ML estimates for real and hypothetical materials (not first-principles results).

ML-r²SCAN run on amorphous Si52Sr24Al24 oxynitride with 35% N (remark: a learned potential made the glass) finished: per-atom formation energy = -2.40 eV atom⁻¹
ML-r²SCAN+D3 run on glassy Ge₇₀S₂₂As₈ (remark: a learned potential made the glass) finished: per-atom formation energy = -0.05 eV atom⁻¹
ML-r²SCAN+D3 run on glassy Se₅₆Ge₁₆As₁₆Al₁₂ (remark: a learned potential made the glass) finished: per-atom formation energy = -0.31 eV atom⁻¹
ML-r²SCAN run on glassy Si₀.₅₆Sr₀.₃₁Ta₀.₁₃O₁.₀₃N₀.₄₈ (remark: a learned potential made the glass) finished: per-atom formation energy = -2.42 eV atom⁻¹
ML-r²SCAN+D3 run on glassy As₅₃S₃₇Ge₁₀ (remark: a learned potential made the glass) finished: per-atom formation energy = -0.02 eV atom⁻¹
ML-r²SCAN run on glassy Si₀.₈₅Y₀.₀₉Al₀.₀₆O₁.₃₃N₀.₄ (remark: a learned potential made the glass) finished: per-atom formation energy = -2.49 eV atom⁻¹
ML-r²SCAN run on amorphous Si81Ta19 oxynitride with 14% N (remark: a learned potential made the glass) finished: per-atom formation energy = -2.59 eV atom⁻¹
ML-r²SCAN run on amorphous Si93Mg7 oxide (remark: a learned potential made the glass) finished: per-atom formation energy = -2.91 eV atom⁻¹
ML-r²SCAN run on glassy SiO₂-MgO-TiO₂ (molar ratio 81:9:10) (remark: a learned potential made the glass) finished: per-atom formation energy = -2.93 eV atom⁻¹
ML-r²SCAN+D3 run on glassy Te₄₃As₂₂Sb₂₁Ga₁₄ (remark: a learned potential made the glass) finished: per-atom formation energy = -0.06 eV atom⁻¹
ML-r²SCAN run on glassy Ta₂O₅-SiO₂-La₂O₃ (molar ratio 55:33.3:11.7) (remark: a learned potential made the glass) finished: per-atom formation energy = -3.05 eV atom⁻¹
ML-r²SCAN+D3 run on amorphous As14Se58Te28 (remark: a learned potential made the glass) finished: per-atom formation energy = 0.06 eV atom⁻¹